Ca4 Se3 in R-3m
functional: ML-r²SCAN+rVV10
Im ε<sub>inter</sub> at ħω = 1.5 eV: 3.5